Learned estimates of DFT results for possibly hypothetical materials (not simulated directly).

ML-r2SCAN+rVV10 predicts that Mo<sub>3</sub>Se<sub>2</sub>S<sub>20</sub> (Cm) has an effective hole mass of 4.4 m_e. ML-r2SCAN+D3 predicts that a-Ge<sub>13</sub>As<sub>9</sub>Te<sub>51</sub>Se<sub>27</sub> (at.%) (remark: a learned potential made the glass) has an energy of formation of 0.02 eV per atom. ML-r2SCAN and HSE06 gives the rubidium copper vanadium telluride RbCu<sub>2</sub>VTe<sub>4</sub> (Ama2) a low-frequency dielectric constant of 11.0. ML-r2SCAN+rVV10 predicts that the calcium lanthanum iodide CaLaI<sub>5</sub> (Cmcm) has a ΔE<sub>f</sub> of -1.77 eV per atom. ML-r2SCAN with hybrid band edges gives the amorphous Nb<sub>0.8</sub>Ti<sub>0.2</sub>O<sub>2.06</sub>N<sub>0.23</sub>/InGaAs<sub>2</sub> interface (remark: a learned potential made the glass; this method failed a lab check) a conduction band discontinuity (Nb<sub>0.8</sub>Ti<sub>0.2</sub>O<sub>2.06</sub>N<sub>0.23</sub> minus InGaAs<sub>2</sub>) of 1.31 eV. ML-r2SCAN gives Li<sub>3</sub>Cu<sub>8</sub>Si<sub>6</sub>Sn<sub>2</sub>O<sub>10</sub> (P4<sub>2</sub>/mnm) a predicted band gap of 0.00 eV. ML-r2SCAN gives CrMn deposited on amorphous HfO<sub>2</sub> (remark: a learned potential made the glass) an ideal work of separation with unrelaxed surfaces of 3.04 J m-2. ML-r2SCAN predicts that ReScHf<sub>5</sub>Pu<sub>14</sub>O<sub>39</sub> (P1) has a bulk modulus of 169 GPa. ML-r2SCAN with HSE06 band edges predicts that S<sub>Si</sub> in Na<sub>5</sub>Pr<sub>4</sub>Si<sub>4</sub>O<sub>16</sub>F (I-4) (at the chemical potential limit most favorable to the defect) (remark: further charges may be stable) has a midgap formation energy of 2.77 eV. ML-r2SCAN predicts that niobium oxyphosphate (Pnma) has a m<sub>e</sub>* of 1.12 m_e. ML-HSE06 predicts that La on Ba's site in Ba4Bi2O (I4mm) (remark: further charges may be stable) has a (+1/0) charge transition level above the VBM of 1.08 eV. ML-r2SCAN+rVV10 predicts that bilayer SnSe (remark: this method failed a lab check) has an interfacial work of separation of 0.494 J m-2.